the hexagonal CdS (11-20)/hexagonal Si3N4 (10-10) heterojunction was studied in ML-r2SCAN+rVV10 with HSE06 band edges, where its E_v(CdS) - E_v(Si3N4) equals 0.32 eV.

R-3m YOF(0001) on F-43m InP(110) was studied in ML-r2SCAN+rVV10 with HSE06 band edges, where its E_v(YOF) - E_v(InP) equals -2.70 eV.

Within ML-r2SCAN+rVV10 with HSE06 band edges, the tetragonal AlInP2 (112) [zincblende (110)]/rhombohedral InGaZnO4 (11-20) heterojunction is found to have an E_v(AlInP2) - E_v(InGaZnO4) of 2.07 eV.

Within ML-r2SCAN+rVV10 with HSE06 band edges, the t-HfO2 (001)/AlGaP2 (001) [P-4m2] [zincblende (100)] heterojunction is found to have an E_v(HfO2) - E_v(AlGaP2) of -3.90 eV.

the kesterite-type Cu2ZnSnS4 (100)/mullite-type Bi2Al4O9 (010) heterojunction was studied in ML-r2SCAN+rVV10 with HSE06 band edges, where its E_v(Cu2ZnSnS4) - E_v(Bi2Al4O9) equals 1.54 eV.

the trigonal SrMg2Bi2 (0001)/tetragonal PrOCl (001) heterojunction was studied in ML-r2SCAN+rVV10 with HSE06 band edges (remark: 4f levels left out), where its E_v(SrMg2Bi2) - E_v(PrOCl) equals 4.85 eV.

the tetragonal Cu2ZnSiTe4 (001)/rhombohedral NaInSe2 (01-12) heterojunction was studied in ML-r2SCAN+rVV10 with HSE06 band edges, where its E_v(Cu2ZnSiTe4) - E_v(NaInSe2) equals 1.75 eV.

the cubic CsHgF3 (100)/rhombohedral AgScO2 (0001) heterojunction was studied in ML-r2SCAN+rVV10 with HSE06 band edges, where its E_v(CsHgF3) - E_v(AgScO2) equals -0.83 eV.